CaMoO4 (I41/a), interstitial Co, in the growth that favours it most
functional: ML-r2SCAN with HSE06 band edges
remark: further charges may be stable
formation energy with the Fermi level at midgap: 0.99 eV

amorphous Y42Sc36Si22 oxide
functional: ML-r2SCAN
remark: a learned potential made the glass
estimated Eg (with band tails): 4.31 eV

Y3Au2 on CdTe(001)
functional: ML-r2SCAN with HSE06 band edges
remark: this method failed a lab check
electron Schottky barrier: 0.05 eV

cubic Fe (Fm-3m), Sr at infinite dilution
functional: ML-r2SCAN
enthalpy of solution from the pure element: 4.94 eV

MnRuIrO6 (P-31c)
functional: ML-r2SCAN+U
estimated band gap Eg: 0.00 eV

In2SnSe5 (P1), at 300 K
functional: ML-r2SCAN+rVV10
lattice contribution to thermal conductivity in the isotopically pure limit: 1.15 W/m·K

tetragonal HfTiN2 (P4/mmm), (110) surface plane
functional: ML-r2SCAN
r²SCAN adsorption energy of OH: -1.99 eV

bilayer of LiBiO2
functional: ML-r2SCAN+rVV10
remark: this method failed a lab check
work of separation W_sep: 0.352 J/m^2

Al0.5Ga0.5As0.625Sb0.375/In0.125Al0.875As on MgS(001)
functional: ML-HSE06 with spin–orbit coupling
remark: this method failed a lab check
conduction band discontinuity ΔEc (positive if higher in In0.125Al0.875As): -0.17 eV

MoP(10-10)/Ca2Sn(100) stack
functional: ML-r2SCAN+rVV10
remark: this method failed a lab check
W_sep: 1.47 J/m^2

tetragonal AuPt4Mg5 (P4/mmm)
functional: ML-r2SCAN
plasma frequency ωp: 6.60 eV

monoclinic RbCdH2Se2O6Br (P2/c)
functional: ML-r2SCAN
remark: without LO-TO splitting
ω_max(Γ): 3230 cm-1